Surrogate-model predictions for real and hypothetical materials (not calculations):

[ML-r²SCAN+rVV10 with HSE06 band edges] I4/mmm Rb2CaH4(001) on P-1 CaGe2O5(10-1): barrier height for holes going from Rb2CaH4 to CaGe2O5 = 0.94 eV